{"formula": "MgZnSi2Te6", "sg": "C2/m", "xc": "ML-HSE06 hybrid DFT", "electronic permittivity": 8.2}
{"formula": "In2IrO6", "sg": "P1, #1", "xc": "ML-r2SCAN meta-GGA", "electronic permittivity by r2SCAN": 9.4}
{"formula": "Rb3GdSc2O6", "sg": "I-42d, #122", "xc": "ML-r2SCANh", "electronic permittivity": 3.07}
{"formula": "Y2Ti3O9", "sg": "Pmc21", "xc": "ML-HSE06 hybrid DFT", "electronic permittivity": 5.01}